- Ru₃Be₂(202̄1) (space group P3̄m1): ML-r2SCAN work function φ 4.7 eV
- Fm-3m BaF2(111) on Pm-3m BaSnO3(110): ML-r2SCAN+rVV10 with HSE06 band edges VBM of BaF₂ relative to BaSnO₃ -2.4 eV
- Cs2Al4SiP6 (space group P-4m2), Ba on Cs's site: ML-r2SCAN with HSE06 band edges (remark: further charges may be stable) ε(+/0) − E_v 1.6 eV
- La₁₀MgHgTeS₂₀ (space group Cc): ML-HSE06+D3 ΔE_f -1.9 eV atom⁻¹
- Al₀.₁₈₇₅In₀.₈₁₂₅As/MgSe heterojunction (substrate: InAs₀.₄₃₇₅Sb₀.₅₆₂₅(001)): ML-HSE06 with spin–orbit coupling (remark: this method failed a lab check) VBM of In₀.₈₁₂₅Al₀.₁₈₇₅As relative to MgSe 1.5 eV
- Ba₃GeS₅ (space group P4/ncc), Eu_Ba: ML-HSE06 (remark: further charges may be stable) ε(+/0) − E_v 0.7 eV
- Te dissolved in Ta at 750 K: ML-r2SCAN grain-boundary segregation free energy ΔG_seg -0.9 eV
- LaPtThN₃ (space group P1̄): ML-r2SCAN estimated band-gap energy 0.2 eV
- amorphous Se-Sb-Ge (25 at.% Sb and 13 at.% Ge, balance Se): ML-r2SCAN+rVV10 (remark: a learned potential made the glass) energy of formation ΔE_f -0.2 eV atom⁻¹
- amorphous Sb-As-Se-S (35 at.% As, 22 at.% Se and 4 at.% S, balance Sb): ML-r2SCAN (remark: a learned potential made the glass) ε(0) 29
- CaDyScSe₄ (space group Pnma), T = 300 K: ML-r2SCAN lattice contribution to thermal conductivity in the isotopically pure limit 2.3 W m⁻¹ K⁻¹
- monoclinic Nb₆C₅(110)/rhombohedral RbHoSe₂(112̄0), lattice match 2: ML-r2SCAN+rVV10 (remark: this method failed a lab check) W_sep 1.3 J m-2
- CrCd13S9O7 (space group C2/m): ML-HSE06 ε_∞ 6.0
- K₃InSb₂ (space group Ibam): ML-r2SCAN estimated band-gap energy 1.1 eV
- C10H5BrCl2B2 (space group P212121): ML-r2SCAN+rVV10 estimated band-gap energy 3.0 eV
- Ho₂TeSe₂ (space group Immm), Teᵢ: ML-HSE06 (remark: further charges may be stable; 4f levels left out) ε(+/0) − E_v 0.2 eV
- C₃H₄AlN₃ (space group Pna2₁): ML-r2SCAN and r2SCAN+rVV10 static dielectric constant 3.8
- I₃Zn₂H₇ (space group I4/mmm): ML-r2SCAN ΔE_f -0.1 eV atom⁻¹
- monoclinic Y₂GeO₅(101̄)/hexagonal CaAgAs(101̄0) interface: ML-r2SCAN+rVV10 with HSE06 band edges VBM of Y₂GeO₅ relative to CaAgAs -4.7 eV
- SnSb₂(100) (space group Pna2₁): ML-r2SCAN IP 4.7 eV
- R-3c AlF3(10-14) on Pmc21 InGaN2(100) [wurtzite (11-20)]: ML-r2SCAN+rVV10 with HSE06 band edges VBM of AlF₃ relative to InGaN₂ -5.0 eV
- LaIr₅/N-terminated diamond(110) Schottky contact: ML-r2SCAN interfacial energy γ 4.7 J m-2
- RhPS₄(11̄1) (space group P1̄): ML-r2SCAN+rVV10 surface energy per unit area 0.2 J m-2
- Hg₂PtH₆ (space group Fm3̄m): ML-r2SCAN static dielectric constant 16